The numbers that follow are not calculations or measurements: all are machine-learned estimates of what the specified method would give. Some random noise has been added.

We consider the Mo interstitial and an extra Zn atom between lattice sites in adjacent positions in the GaSb (F-43m) lattice, for which the ML-predicted HSE06 pair binding energy (neutral charge states, negative if unbound) is about 0.71 eV.
We consider the nearest-neighbour pair of C on the Sb sublattice and the V_Ga defect in zinc-blende GaSb, for which the ML-predicted HSE06 defect-pair binding energy (all species neutral, positive for attraction) is -0.3 eV.
Using ML-predicted HSE06, we find that the pair binding energy (energy of the isolated neutral defects minus that of the neutral pair) for Hf occupying one W site next to the vanadium interstitial in bulk 2H-WS2 is 2.0 eV.
When an interstitial Pd atom paired with the Ag interstitial at nearest-neighbour distance in rutile SnO2 (remark: all defects neutral) is treated with ML-predicted HSE06, the pairwise binding energy is 0.7 eV.
The neutral complex binding energy obtained with ML-predicted HSE06 for BN (F-43m) containing C at a site normally held by B and S on the N sublattice as nearest neighbours is 2.72 eV.
Our ML-predicted HSE06 estimate of the pair binding energy for interstitial Hf adjacent to Sc at an interstitial site in AlN (remark: all defects neutral) is about -0.1 eV.
Applied to a complex of Pd occupying one La site and vanadium substituting for La at nearest-neighbour separation in La2O3 (P-3m1), ML-predicted HSE06 gives the pair binding energy (neutral charge states, negative if unbound) as 0.6 eV.
In ML-predicted HSE06, the neutral-state binding energy associated with one H atom in place of a host O atom next to Bi substituting for Y in bixbyite Y2O3 is about 3.59 eV.
Density functional theory with ML-predicted HSE06 puts the neutral-pair binding energy for interstitial Na and an extra H atom between lattice sites on neighbouring sites in Si3N4 at 1.27 eV.
The value we adopt for the ML-predicted HSE06 defect-defect binding energy of the S interstitial paired with N at a site normally held by O at nearest-neighbour distance in zircon, ZrSiO4 (remark: all defects neutral) is 2.3 eV.
The ML-predicted HSE06 result for the binding energy (neutral pair relative to its separate neutral parts, positive if bound) of an extra vanadium atom between lattice sites next to substitutional Zn on the Zr site in monoclinic ZrO2 is 6.24 eV.
